Neural-network predictions for real and hypothetical materials (not simulated directly)

1. BaSbO₂F in Cmcm, orthorhombic: ML-r2SCAN total (electronic + ionic) dielectric constant 11.1
2. AgZnPO₄ in I-4, tetragonal: ML-r2SCAN total (electronic + ionic) dielectric constant 6.8
3. NaAg7Ta8O24 in Pm: ML-r2SCAN total (electronic + ionic) dielectric constant 103
4. Sr2CdAs2 in Cmc21: ML-r2SCAN total (electronic + ionic) dielectric constant 16.2
5. Zn₂Ti₃O₈ in P2₁/c, monoclinic: ML-r2SCAN total (electronic + ionic) dielectric constant 43.5
6. MnH₂Se₂O₈ in P2₁/c, monoclinic: ML-r²SCAN+U and HSE06 total (electronic + ionic) dielectric constant 5.92
7. ZrVSi2O7 in C2: ML-r²SCAN+U and HSE06 total (electronic + ionic) dielectric constant 8.8
8. ScWBO₆ in P2₁, monoclinic: ML-r2SCAN total (electronic + ionic) dielectric constant 15.8
9. InGa3Sb4 in I-42m: ML-r²SCAN+rVV10 total (electronic + ionic) dielectric constant 17.0
10. Ca4FeHgTeSe5 in P-1: ML-r2SCAN total (electronic + ionic) dielectric constant 16.6
11. Nd2Pt2O5S2 in I4/mmm: ML-r2SCAN total (electronic + ionic) dielectric constant 16.2
12. RaHo₂Th(OH)₁₂ in P-6, hexagonal: ML-r²SCAN and HSE06 total (electronic + ionic) dielectric constant 12.8
13. AgSc(CO₃)₂ in P6₃/m, hexagonal: ML-r2SCAN total (electronic + ionic) dielectric constant 9.8
14. La₄MnS₇ in Cm, monoclinic: ML-r²SCAN and HSE06 total (electronic + ionic) dielectric constant 25.2
15. Na₅Ca₂Al(PO₄)₄ in Cc, monoclinic: ML-r2SCAN total (electronic + ionic) dielectric constant 8.3
16. Ba₃BNp₃O₁₂ in Ibca, orthorhombic: ML-r2SCAN total (electronic + ionic) dielectric constant 18.9
17. RbSb(HPO₃)₂ in C2/m, monoclinic: ML-r²SCAN+U and HSE06 total (electronic + ionic) dielectric constant 8.0
18. CaAg₂GeSe₄ in I222, orthorhombic: ML-r²SCANh total (electronic + ionic) dielectric constant 16.2
19. Na₂Tm₂B₂SeO₁₀ in P2₁/c, monoclinic: ML-r2SCAN total (electronic + ionic) dielectric constant 9.6
20. Zr₂SiO₆ in P2₁/c, monoclinic: ML-r2SCAN total (electronic + ionic) dielectric constant 16.3
21. BaGa₂(As₂O₇)₂ in P-1, triclinic: ML-r²SCAN+U and HSE06 total (electronic + ionic) dielectric constant 8.8
22. Pb₂Eu(PO₄)₂ in R-3m, rhombohedral: ML-r²SCAN+rVV10, with HSE06's ε∞ total (electronic + ionic) dielectric constant 22.4
23. SrSc5RhS10 in P-1: ML-r²SCAN and r²SCAN+rVV10 total (electronic + ionic) dielectric constant 19.1
24. OsGe in P2₁3, cubic: ML-r2SCAN total (electronic + ionic) dielectric constant 36.7